# Machine-learning estimates for materials that may not exist

We ran ML-DFT (r2SCAN) on CrSb4Rh3Se4 (P31m) and found that its mean atomic volume is 22 Å^3/atom.

When calcium selenite (P21/c) (at 300 K) is calculated with ML-DFT (r2SCAN), the median vg of heat-carrying phonons is 2.7 km/s.

When Ba4Nb3F23 (Cc) is calculated with ML-r2SCAN shifted to the HSE06 gap, the n(0) is 1.59.

When CaB5O7F3 (Cmc21) is calculated with ML-DFT (r2SCAN), the average energy of the polar longitudinal-optic modes is 83 meV.

We ran ML-r2SCAN+rVV10 with HSE06 band edges on R-3m Sb2Te3(0001) on I41/amd TaBO4(110) and found that its conduction band step from TaBO4 to Sb2Te3 is -0.6 eV.

When Pd6CuIn3Y4 (C2/m) is calculated with ML-DFT (r2SCAN), the imaginary part of the interband dielectric function at 1.25 eV is 24.

We ran ML-DFT (r2SCAN) on V4Li2Po2O15 (C2/c) and found that its phonon free energy Fph(1000 K) is -221 meV/atom.

We ran ML-DFT (r2SCAN) on W70Ga3Zr5Y2 (P-43m) and found that its Re(ε) at 633 nm is 3.

We ran ML-r2SCAN shifted to the HSE06 gap on Ag3Cu2PuCs3F17 (P-1) and found that its estimated absorption onset relative to the band gap is 0.03 eV.

We ran ML-DFT (r2SCAN) on Eu3Hf8In10Co4Pt2 (I4/m) and found that its vm is 2.4 km/s.

When In5Rh (I4/mcm) is calculated with ML-DFT (r2SCAN), the max. plasma freq. is 4.3 eV.

When WMoAl2Zr4 (P21/m) is calculated with ML-DFT (r2SCAN), the Re(ε) at 633 nm is 4.